Rough figures, taken from calculations and perturbed at random

4H-SiC, Ge replacing a Si atom beside Be on the Si site by approximate HSE06 → -1/-2 level relative to the VBM 1.52 eV
Al2O3 [C2/m], Ni interstitial, q = 0, θ-phase by approximate r2SCAN → hopping barrier for long-range diffusion (along [0 1 0]) 0.04 eV
monoclinic HfO2 [P21/c], Ca_Hf-Mg_Hf pair by approximate HSE06 (remark: the host may rearrange around Ca_Hf–Mg_Hf(-2); Ca_Hf–Mg_Hf(-4) may not be converged) → -2/-4 level, VBM-referenced 1.79 eV